| formula | space group | system | theory | remark | result |
|---|---|---|---|---|---|
| Zn2SiO4 | P4122 | - | ML-r²SCAN+SOC | - | r2SCAN+SOC band gap 3.37 eV |
| intermetallic ScYZnIn | F4̄3m | - | ML-DFT (r2SCAN) | - | bare intraband plasma frequency ħω_p 3.21 eV |
| rhodium iridium gold germanide RhIrAuGe | F4̄3m | - | ML-DFT (r2SCAN) | - | atomization energy per atom with SOC 4.85 eV per atom |
| cubic ZnS(110)/BF₃(011̄2) (R3̄c) heterointerface | - | - | ML-r²SCAN+rVV10 with HSE06 band edges | - | conduction band offset ΔEc (positive if lower in BF₃) -1.82 eV |
| lithium vanadium oxide LiVO₃ | R3̄ | - | ML-DD-r²SCANH | - | smallest vertical gap relative to the band gap Eg, both from DD-r2SCANH 0.052 eV |
| Ca₄LaNi₂P₆Ir₃ | Cm | - | ML-DFT (r2SCAN) | - | atomization energy per atom with SOC 4.88 eV per atom |
| actinium boride AcB₆ | Pm3̄m | - | ML-DFT (r2SCAN) | - | lowest-energy plasmon 1.8 eV |
| zirconium tantalum carbide ZrTa₂C₂ | R3m | - | ML-DFT (r2SCAN) | - | minimum unscreened plasma energy over polarizations 2.79 eV |
| calcium silver yttrium fluoride Ca₂AgYF₈ | P6̄m2 | - | ML-hybrid DFT (HSE06) | - | below-bandgap Fresnel reflectance 0.0450 |
| copper gallium sulfide Cu₂GaS₃ | Cc | - | ML-hybrid DFT (HSE06) | - | V/N 18.4 Å3/atom |
| lead strontium lanthanum oxide Pb₂SrLa₂O₆ | I4/mmm | - | ML-DFT (r2SCAN) | - | Fröhlich electron-phonon coupling parameter for holes 2.83 |
| intermetallic Sr₂Mg₁₆Ga | R3m | - | ML-DFT (r2SCAN) | - | universal anisotropic index 0.078 |
| Th₂Si₄Ge₄Rh₅W | P2 | - | ML-DFT (r2SCAN) | - | Poisson's coefficient ν 0.301 |
| LuCr4Fe8 | I4/mmm | - | ML-DFT (r2SCAN) | - | degree of spin polarization of the current 28 % |
| VSb(SO₄)₂ | P2₁/m | - | ML-r²SCAN+U shifted to the HSE06 gap | - | birefringence Δn at 589 nm 0.104 |
| La₂Ge₃Al₆ | P6̄2m | - | ML-DFT (r2SCAN) | - | absorptive part of the interband relative permittivity at 2 eV 29.3 |
| lanthanum gallium tungsten oxide LaGaWO₆ | P3̄1c | - | ML-DFT (r2SCAN) | - | infrared intensity sum 10350 km/mol |
| NaFe₃(HSeO₃)₆(SeO₃)₂ | R3̄ | - | ML-r²SCAN+U | - | average elastic wave velocity vm 2.73 km/s |
| intermetallic AgRh₈ | C2/m | - | ML-DFT (r2SCAN) | - | absorptive part of the interband relative permittivity at 0.75 eV 142 |
| Lu₄Ti₂Ga₆Co₃Ni | P6₃/mmc | - | ML-DFT (r2SCAN) | - | solar absorptance of an opaque sample 43.7 % |
| Hf18MgOs8Au12 | P42/mnm | - | ML-DFT (r2SCAN) | - | logarithmic volume derivative of the magnetic moment 3.27 |
| intermetallic Sc₃Ir₄Ga | Pma2 | - | ML-DFT (r2SCAN) | - | 550 nm reflectance 51.9 % |
| Si₀.₇₈₁₂₅Ge₀.₂₁₈₇₅/Si₀.₄₀₆₂₅Ge₀.₅₉₃₇₅ interface, pseudomorphic on Si(001) | - | - | ML-HSE06+SOC | - | predicted Eg(Si₀.₄₀₆₂₅Ge₀.₅₉₃₇₅) 0.70 eV |
| mercury cadmium telluride HgCdTe₂ | Pmc2₁ | - | ML-r²SCAN+rVV10 | - | predicted volume deformation potential of the minimum direct band gap -2.84 eV |
| intermetallic La₂Fe₉Al | Cmmm | - | ML-DFT (r2SCAN) | - | imaginary part of the relative permittivity at 633 nm 21.2 |
| Ti₇Mn₇Al₇P₄Ir₇Ru | Cm | - | ML-DFT (r2SCAN) | - | mean-field ordering temperature 273 K |
| sodium dysprosium oxide Na₇Dy₃O₉ | P2₁/m | - | ML-r²SCAN+rVV10 and r²SCAN | - | αe 2.72 |
| intermetallic Cu₂ZnGa | P4₂/n | - | ML-DFT (r2SCAN) | - | RMS Fermi velocity 11.0 ×10⁵ m/s |
| TaInSe4 | C2/m | - | ML-r²SCAN+rVV10 | - | atomization energy per atom with SOC 4.20 eV per atom |
| barium gold germanide BaAuGe | P6̄m2 | - | ML-DFT (r2SCAN) | - | absorptive part of the interband relative permittivity at 0.75 eV 8.0 |
| Sr5Au2O8 | I4/mmm | O vacancy | ML-hybrid DFT (HSE06) | further charges may be stable | trap depth Ec − Et (0/+1) 1.78 eV |
| intermetallic Ca₂Ga₄Al₅ | Fmmm | - | ML-DFT (r2SCAN) | - | atomization energy per atom with SOC 3.26 eV per atom |